Estimated by a model fitted to DFT

Task: estimate the ML-predicted r2SCAN+rVV10 result for Immm LiC(101) on Fddd RuAl2(111).
Answer: ideal work of separation 1.15 J m⁻²

Q: What does ML-predicted r2SCAN+rVV10 give for a film of trigonal Ni$_{2}$In$_{3}$(10$\bar{1}$0) on rhombohedral CaCO$_{3}$(0001) (remark: this method failed a lab check: work of separation)?
A: The ideal work of separation is 0.62 J m⁻².

Q: What does ML-predicted r2SCAN+rVV10 give for a film of hexagonal NiSb(10$\bar{1}$1) on tetragonal AuBr(001) (remark: this method failed a lab check: work of separation)?
A: The ideal work of separation is 0.69 J m⁻².

Task: estimate the ML-predicted r2SCAN+rVV10 result for a film of orthorhombic BaTiO$_{3}$(100) on cubic PbS(100).
Answer: ideal work of separation 1.45 J m⁻²